- RhPt₅ (space group Cmmm, no. 65): ML-r2SCAN R at λ = 633 nm 77.1 %
- ZnBi₂ (space group Cmcm, no. 63): ML-r²SCAN+rVV10 R at λ = 633 nm 77.2 %
- NiCuAuZn (space group F-43m): ML-r2SCAN R at λ = 633 nm 60.3 %
- PaGa₆Te₂Pd₉ (space group R-3m, no. 166): ML-r2SCAN R at λ = 633 nm 57.7 %
- ScGaB4 (space group Pbam): ML-r2SCAN R at λ = 633 nm 49.3 %
- Sr₃FeP₄ (space group Immm, no. 71): ML-r2SCAN R at λ = 633 nm 34.4 %
- Zr₃N₂ (space group I4/mmm, no. 139): ML-r2SCAN R at λ = 633 nm 55.2 %
- HfNiAu (space group P4/nmm, no. 129): ML-r2SCAN R at λ = 633 nm 42.7 %
- TaNbPt4 (space group C2/m): ML-r2SCAN R at λ = 633 nm 48.8 %
- Ba3Sr3Y4Ti7Pd7 (space group P-31c): ML-r2SCAN R at λ = 633 nm 53.3 %
- Y₄MgIn₃Pd₂ (space group Cmmm, no. 65): ML-r2SCAN R at λ = 633 nm 54.3 %
- Mo3Ga2 (space group P4/mbm): ML-r2SCAN R at λ = 633 nm 53.8 %
- Ba₂Ni₃Ag₅ (space group Ibam, no. 72): ML-r2SCAN R at λ = 633 nm 56.7 %
- CuNiFeKrS₄ (space group P-1, no. 2): ML-r²SCAN+rVV10 R at λ = 633 nm 39.2 %
- Ca₂Al₂NiSn₄Rh (space group P-4m2, no. 115): ML-r2SCAN R at λ = 633 nm 52.4 %
- Sr₃Pd₃La₂ (space group P4/mmm, no. 123): ML-r2SCAN R at λ = 633 nm 54.2 %